According to ML-HSE06 + spin-orbit coupling, AlAs0.3125P0.6875/Al0.625Ga0.375As on AlP(001) (remark: this method failed a lab check) has a VBM of AlAs₀.₃₁₂₅P₀.₆₈₇₅ relative to Al₀.₆₂₅Ga₀.₃₇₅As of -0.69 eV.
According to ML-HSE06 + spin-orbit coupling, the Zn₀.₃₁₂₅Cd₀.₆₈₇₅Se/In₀.₅Al₀.₅As₀.₅₆₂₅Sb₀.₄₃₇₅ heterojunction on a (001) InP substrate (remark: this method failed a lab check) has a VBM of Zn₀.₃₁₂₅Cd₀.₆₈₇₅Se relative to In₀.₅Al₀.₅As₀.₅₆₂₅Sb₀.₄₃₇₅ of -1.14 eV.
At the ML-HSE06 + spin-orbit coupling level, Si0.09375Ge0.90625/Si0.46875Ge0.53125 on Si0.75Ge0.25(001) (remark: this method failed a lab check) shows a VBM of Si₀.₀₉₃₇₅Ge₀.₉₀₆₂₅ relative to Si₀.₄₆₈₇₅Ge₀.₅₃₁₂₅ of 0.40 eV.
At the ML-HSE06 + spin-orbit coupling level, the In₀.₁₂₅Al₀.₁₂₅Ga₀.₇₅As/GaAs heterojunction on a (001) AlAs substrate (remark: this method failed a lab check) shows a VBM of In₀.₁₂₅Al₀.₁₂₅Ga₀.₇₅As relative to GaAs of -0.03 eV.
According to ML-HSE06 + spin-orbit coupling, GaAs0.9375Sb0.0625/GaAs on GaAs(001) (remark: this method failed a lab check) has a VBM of GaAs₀.₉₃₇₅Sb₀.₀₆₂₅ relative to GaAs of 0.11 eV.
At the ML-HSE06 + spin-orbit coupling level, Al0.3125Ga0.6875As0.25P0.75/In0.5625Al0.4375As on GaAs(001) (remark: this method failed a lab check) shows a VBM of Al₀.₃₁₂₅Ga₀.₆₈₇₅As₀.₂₅P₀.₇₅ relative to In₀.₅₆₂₅Al₀.₄₃₇₅As of -0.34 eV.
According to ML-HSE06 + spin-orbit coupling, ZnSe/AlAs0.5P0.5 on Zn0.6875Mg0.3125Se(001) (remark: this method failed a lab check) has a VBM of ZnSe relative to AlAs₀.₅P₀.₅ of -0.29 eV.
According to ML-HSE06 + spin-orbit coupling, the In₀.₅Ga₀.₅As/In₀.₂₅Ga₀.₇₅As heterojunction on a (001) In₀.₆₈₇₅Ga₀.₃₁₂₅P substrate (remark: this method failed a lab check) has a VBM of In₀.₅Ga₀.₅As relative to In₀.₂₅Ga₀.₇₅As of 0.08 eV.
According to ML-HSE06 + spin-orbit coupling, Si0.25Ge0.75/Si0.875Ge0.0625Sn0.0625 on GaAs(001) (remark: this method failed a lab check) has a VBM of Si₀.₂₅Ge₀.₇₅ relative to Si₀.₈₇₅Ge₀.₀₆₂₅Sn₀.₀₆₂₅ of 0.30 eV.
According to ML-HSE06 + spin-orbit coupling, the In₀.₁₈₇₅Al₀.₈₁₂₅As/Al₀.₁₈₇₅Ga₀.₈₁₂₅As₀.₄₃₇₅Sb₀.₅₆₂₅ heterojunction on a (001) GaAs substrate (remark: this method failed a lab check) has a VBM of In₀.₁₈₇₅Al₀.₈₁₂₅As relative to Al₀.₁₈₇₅Ga₀.₈₁₂₅As₀.₄₃₇₅Sb₀.₅₆₂₅ of -1.04 eV.
According to ML-HSE06 + spin-orbit coupling, the InSb/In₀.₁₈₇₅Al₀.₈₁₂₅Sb heterojunction on a (001) InP substrate (remark: this method failed a lab check) has a VBM of InSb relative to In₀.₁₈₇₅Al₀.₈₁₂₅Sb of 0.60 eV.
According to ML-HSE06 + spin-orbit coupling, In0.3125Ga0.6875As0.6875Sb0.3125/In0.5625Al0.4375As on GaSb(001) (remark: this method failed a lab check) has a VBM of In₀.₃₁₂₅Ga₀.₆₈₇₅As₀.₆₈₇₅Sb₀.₃₁₂₅ relative to In₀.₅₆₂₅Al₀.₄₃₇₅As of 0.47 eV.
According to ML-HSE06 + spin-orbit coupling, the In₀.₆₂₅Ga₀.₃₇₅As/In₀.₈₁₂₅Ga₀.₁₈₇₅P heterojunction on a (001) InAs substrate (remark: this method failed a lab check) has a VBM of In₀.₆₂₅Ga₀.₃₇₅As relative to In₀.₈₁₂₅Ga₀.₁₈₇₅P of 0.27 eV.
At the ML-HSE06 + spin-orbit coupling level, GaAs/InAs0.125P0.875 on InP(110) (remark: this method failed a lab check) shows a VBM of GaAs relative to InAs₀.₁₂₅P₀.₈₇₅ of 0.47 eV.
According to ML-HSE06 + spin-orbit coupling, the In₀.₈₇₅Ga₀.₁₂₅P/InAs heterojunction on a (001) InP substrate (remark: this method failed a lab check) has a VBM of In₀.₈₇₅Ga₀.₁₂₅P relative to InAs of -0.54 eV.
At the ML-HSE06 + spin-orbit coupling level, the Al₀.₀₆₂₅Ga₀.₉₃₇₅As₀.₆₈₇₅P₀.₃₁₂₅/Al₀.₃₇₅Ga₀.₆₂₅As₀.₇₅Sb₀.₂₅ heterojunction on a (001) GaAs substrate (remark: this method failed a lab check) shows a VBM of Al₀.₀₆₂₅Ga₀.₉₃₇₅As₀.₆₈₇₅P₀.₃₁₂₅ relative to Al₀.₃₇₅Ga₀.₆₂₅As₀.₇₅Sb₀.₂₅ of -0.34 eV.
At the ML-HSE06 + spin-orbit coupling level, In0.9375Al0.0625As0.375P0.625/In0.8125Ga0.1875P on InP(001) (remark: this method failed a lab check) shows a VBM of In₀.₉₃₇₅Al₀.₀₆₂₅As₀.₃₇₅P₀.₆₂₅ relative to In₀.₈₁₂₅Ga₀.₁₈₇₅P of 0.13 eV.
At the ML-HSE06 + spin-orbit coupling level, the AlSb/Al₀.₅₆₂₅Ga₀.₄₃₇₅As₀.₆₈₇₅Sb₀.₃₁₂₅ heterojunction on a (001) GaAs substrate (remark: this method failed a lab check) shows a VBM of AlSb relative to Al₀.₅₆₂₅Ga₀.₄₃₇₅As₀.₆₈₇₅Sb₀.₃₁₂₅ of 0.49 eV.
According to ML-HSE06 + spin-orbit coupling, the In₀.₆₈₇₅Ga₀.₃₁₂₅As/Hg₀.₁₈₇₅Mg₀.₈₁₂₅Se heterojunction on a (001) In₀.₇₅Al₀.₂₅As substrate (remark: this method failed a lab check) has a VBM of In₀.₆₈₇₅Ga₀.₃₁₂₅As relative to Hg₀.₁₈₇₅Mg₀.₈₁₂₅Se of 1.25 eV.
At the ML-HSE06 + spin-orbit coupling level, In0.1875Al0.3125Ga0.5As/Ge on GaP(001) (remark: this method failed a lab check) shows a VBM of In₀.₁₈₇₅Al₀.₃₁₂₅Ga₀.₅As relative to Ge of -0.72 eV.
According to ML-HSE06 + spin-orbit coupling, the GaP₀.₃₇₅Sb₀.₆₂₅/Al₀.₀₆₂₅Ga₀.₉₃₇₅P heterojunction on a (110) GaP substrate (remark: this method failed a lab check) has a VBM of GaP₀.₃₇₅Sb₀.₆₂₅ relative to Al₀.₀₆₂₅Ga₀.₉₃₇₅P of 1.43 eV.
At the ML-HSE06 + spin-orbit coupling level, the In₀.₁₈₇₅Al₀.₈₁₂₅As/In₀.₅Al₀.₀₆₂₅Ga₀.₄₃₇₅As heterojunction on a (001) InP substrate (remark: this method failed a lab check) shows a VBM of In₀.₁₈₇₅Al₀.₈₁₂₅As relative to In₀.₅Al₀.₀₆₂₅Ga₀.₄₃₇₅As of -0.31 eV.
At the ML-HSE06 + spin-orbit coupling level, In0.8125Al0.1875P/In0.8125Ga0.1875As on InP(001) (remark: this method failed a lab check) shows a VBM of In₀.₈₁₂₅Al₀.₁₈₇₅P relative to In₀.₈₁₂₅Ga₀.₁₈₇₅As of -0.57 eV.
According to ML-HSE06 + spin-orbit coupling, Al0.8125Ga0.1875N/ZnO on AlN(0001) (remark: this method failed a lab check) has a VBM of Al₀.₈₁₂₅Ga₀.₁₈₇₅N relative to ZnO of -0.83 eV.
At the ML-HSE06 + spin-orbit coupling level, the In₀.₄₃₇₅Ga₀.₅₆₂₅As₀.₉₃₇₅Sb₀.₀₆₂₅/InP₀.₆₈₇₅Sb₀.₃₁₂₅ heterojunction on a (001) InP substrate (remark: this method failed a lab check) shows a VBM of In₀.₄₃₇₅Ga₀.₅₆₂₅As₀.₉₃₇₅Sb₀.₀₆₂₅ relative to InP₀.₆₈₇₅Sb₀.₃₁₂₅ of -0.22 eV.
At the ML-HSE06 + spin-orbit coupling level, the Al₀.₅Ga₀.₅As/In₀.₅Al₀.₅As₀.₂₅P₀.₇₅ heterojunction on a (110) GaAs substrate (remark: this method failed a lab check) shows a VBM of Al₀.₅Ga₀.₅As relative to In₀.₅Al₀.₅As₀.₂₅P₀.₇₅ of 0.26 eV.
According to ML-HSE06 + spin-orbit coupling, the In₀.₈₇₅Al₀.₁₂₅P/In₀.₂₅Al₀.₇₅As₀.₈₁₂₅Sb₀.₁₈₇₅ heterojunction on a (001) GaAs substrate (remark: this method failed a lab check) has a VBM of In₀.₈₇₅Al₀.₁₂₅P relative to In₀.₂₅Al₀.₇₅As₀.₈₁₂₅Sb₀.₁₈₇₅ of -0.48 eV.
At the ML-HSE06 + spin-orbit coupling level, Al0.1875Ga0.8125As/GaAs0.75Sb0.25 on InAs(001) (remark: this method failed a lab check) shows a VBM of Al₀.₁₈₇₅Ga₀.₈₁₂₅As relative to GaAs₀.₇₅Sb₀.₂₅ of -0.20 eV.
According to ML-HSE06 + spin-orbit coupling, InAs0.75P0.25/Al0.1875Ga0.8125Sb on GaSb(001) (remark: this method failed a lab check) has a VBM of InAs₀.₇₅P₀.₂₅ relative to Al₀.₁₈₇₅Ga₀.₈₁₂₅Sb of -0.55 eV.
According to ML-HSE06 + spin-orbit coupling, the GaAs/Si₀.₂₈₁₂₅Ge₀.₇₁₈₇₅ heterojunction on a (001) GaAs substrate (remark: this method failed a lab check) has a VBM of GaAs relative to Si₀.₂₈₁₂₅Ge₀.₇₁₈₇₅ of -0.35 eV.
According to ML-HSE06 + spin-orbit coupling, the GaAs₀.₃₁₂₅Sb₀.₆₈₇₅/In₀.₁₂₅Al₀.₈₇₅As heterojunction on a (001) In₀.₁₂₅Ga₀.₈₇₅As substrate (remark: this method failed a lab check) has a VBM of GaAs₀.₃₁₂₅Sb₀.₆₈₇₅ relative to In₀.₁₂₅Al₀.₈₇₅As of 1.30 eV.
According to ML-HSE06 + spin-orbit coupling, the InAs₀.₈₁₂₅P₀.₁₈₇₅/In₀.₁₈₇₅Ga₀.₈₁₂₅As₀.₁₈₇₅Sb₀.₈₁₂₅ heterojunction on a (001) InP substrate (remark: this method failed a lab check) has a VBM of InAs₀.₈₁₂₅P₀.₁₈₇₅ relative to In₀.₁₈₇₅Ga₀.₈₁₂₅As₀.₁₈₇₅Sb₀.₈₁₂₅ of -0.71 eV.